Values estimated by a neural network for materials that may not exist (not calculations).

When amorphous W68B27Si5 is calculated with ML-r²SCAN (remark: a learned potential made the glass), the gravimetric density is 16.17 g/cm³.
We ran ML-r²SCAN on glassy Al0.52Sn0.3Zn0.18O1.56 (remark: a learned potential made the glass) and found that its low-frequency dielectric constant is 11.4.
When Al vacancy in BaAl4O7 [Cm] is calculated with ML-r2SCAN with HSE06 band edges (remark: further charges may be stable), the donor level (+/0) above Ev is 1.08 eV.
We ran ML-r²SCAN on the intermetallic W4AuAl2(01-15) surface [R-3m] and found that its workfunction is 4.61 eV.